Machine-learning estimates, not calculations

- I41/amd Sn(100) on F-43m ZnSe(100): ML-r2SCAN+rVV10 (remark: this method failed a lab check: work of separation) work per unit area to separate the interface into two free surfaces 0.52 J/m^2
- Cmc21 Cs2S3(010) on I41/a BaWO4(112): ML-r2SCAN+rVV10 work per unit area to separate the interface into two free surfaces 0.51 J/m^2
- Fd-3m TiW(110) [bcc (110)] on Pnma ThS2(100): ML-r2SCAN+rVV10 (remark: this method failed a lab check: work of separation) work per unit area to separate the interface into two free surfaces 2.43 J/m^2
- Ru(0001) bonded to CaSnO<sub>3</sub>(001): ML-r2SCAN+rVV10 (remark: this method failed a lab check: a work of adhesion's change between two substrates) reversible work per unit area to separate the interface into two free surfaces 2.29 J/m^2
- ThSe(100)/WB<sub>2</sub>(10-12) junction: ML-r2SCAN+rVV10 work per unit area to separate the interface into two free surfaces 2.49 J/m^2
- FePt(001)/FeSi(100) junction: ML-r2SCAN+rVV10 (remark: this method failed a lab check: work of separation) work per unit area to separate the interface into two free surfaces 4.23 J/m^2
- LaBr<sub>3</sub>(11-20)/ScAuSn(100) junction: ML-r2SCAN+rVV10 work per unit area to separate the interface into two free surfaces 0.73 J/m^2
- P-6m2 WC(10-10) on Pnma ThS2(100): ML-r2SCAN+rVV10 (remark: this method failed a lab check: work of separation) work per unit area to separate the interface into two free surfaces 0.95 J/m^2
- ZrTe(10-10)/RbLaO<sub>2</sub>(0001) junction: ML-r2SCAN+rVV10 (remark: this method failed a lab check: work of separation) work per unit area to separate the interface into two free surfaces 0.32 J/m^2
- Fm-3m TbTe(100) on P-4m2 AlInAs2(112) [zincblende (110)]: ML-r2SCAN+rVV10 (remark: this method failed a lab check: work of separation) work per unit area to separate the interface into two free surfaces 0.76 J/m^2
- Nb<sub>3</sub>Se<sub>4</sub>(10-10)/PtP<sub>2</sub>(110) junction: ML-r2SCAN+rVV10 (remark: this method failed a lab check: work of separation) work per unit area to separate the interface into two free surfaces 1.46 J/m^2
- Im-3m Nb(111) on P4mm PbTiO3(100): ML-r2SCAN+rVV10 (remark: this method failed a lab check: work of separation) work per unit area to separate the interface into two free surfaces 2.77 J/m^2
- Pd<sub>20</sub>Te<sub>7</sub>(11-20)/LaRh(010) junction: ML-r2SCAN+rVV10 work per unit area to separate the interface into two free surfaces 2.32 J/m^2
- Li<sub>3</sub>As(0001)/BaTi<sub>2</sub>O<sub>5</sub>(001) junction: ML-r2SCAN+rVV10 work per unit area to separate the interface into two free surfaces 0.77 J/m^2
- La(111) bonded to VSi<sub>2</sub>(0001): ML-r2SCAN+rVV10 (remark: this method has passed no lab check, and failed one on pairs that react) reversible work per unit area to separate the interface into two free surfaces 2.77 J/m^2
- cubic TaN(100)/Ba<sub>3</sub>TiS<sub>5</sub>(001) junction: ML-r2SCAN+rVV10 (remark: this method failed a lab check: work of separation) work per unit area to separate the interface into two free surfaces 0.93 J/m^2
- CrB<sub>4</sub>(001)/SrSb<sub>2</sub>O<sub>6</sub>(10-11) junction: ML-r2SCAN+rVV10 (remark: this method failed a lab check: work of separation) work per unit area to separate the interface into two free surfaces 2.16 J/m^2
- Y<sub>3</sub>Ge<sub>5</sub>(001)/Ta<sub>2</sub>B(001) junction: ML-r2SCAN+rVV10 work per unit area to separate the interface into two free surfaces 4.24 J/m^2
- In(001)/BAs(100) junction: ML-r2SCAN+rVV10 (remark: this method failed a lab check: work of separation) work per unit area to separate the interface into two free surfaces 1.86 J/m^2
- P63/mmc Be(10-11) on P4/mmm FePt(101): ML-r2SCAN+rVV10 work per unit area to separate the interface into two free surfaces 4.4 J/m^2
- Al(001) on PtSi(011) (MnP structure): ML-r2SCAN+rVV10 (remark: this method has passed no lab check, and failed one on pairs that react) reversible work per unit area to separate the interface into two free surfaces 2.19 J/m^2
- Sc(0001) on PtCoO2(01−12) (delafossite structure): ML-r2SCAN+rVV10 (remark: this method has passed no lab check, and failed one on pairs that react) reversible work per unit area to separate the interface into two free surfaces 4.34 J/m^2
- PdCoO<sub>2</sub>(01-12)/W<sub>2</sub>C(010) junction: ML-r2SCAN+rVV10 work per unit area to separate the interface into two free surfaces 3.38 J/m^2
- Hf<sub>2</sub>S(0001)/V<sub>8</sub>N(100) junction: ML-r2SCAN+rVV10 work per unit area to separate the interface into two free surfaces 4.39 J/m^2
- Pm-3m TiIr3(110) on P6/mmm TaB2(10-11): ML-r2SCAN+rVV10 work per unit area to separate the interface into two free surfaces 4.34 J/m^2
- Cr<sub>3</sub>C<sub>2</sub>(101)/CrO<sub>2</sub>(110) junction: ML-r2SCAN+rVV10 work per unit area to separate the interface into two free surfaces 3.36 J/m^2
- VB(010)/LiBr(100) junction: ML-r2SCAN+rVV10 (remark: this method failed a lab check: work of separation) work per unit area to separate the interface into two free surfaces 0.77 J/m^2
- Ca<sub>3</sub>WO<sub>6</sub>(10-1)/Cu<sub>3</sub>VSe<sub>4</sub>(110) junction: ML-r2SCAN+rVV10 work per unit area to separate the interface into two free surfaces 1.31 J/m^2
- IrO<sub>2</sub>(100)/WC(10-10) junction: ML-r2SCAN+rVV10 work per unit area to separate the interface into two free surfaces 2.73 J/m^2
- BiS<sub>2</sub>(10-1)/CeO<sub>2</sub>(111) junction: ML-r2SCAN+rVV10 work per unit area to separate the interface into two free surfaces 0.7 J/m^2
- Mo<sub>3</sub>Ge(100)/IrGe(001) junction: ML-r2SCAN+rVV10 work per unit area to separate the interface into two free surfaces 3.72 J/m^2
- RuAl(110)/BaAg<sub>2</sub>(121) junction: ML-r2SCAN+rVV10 work per unit area to separate the interface into two free surfaces 2.04 J/m^2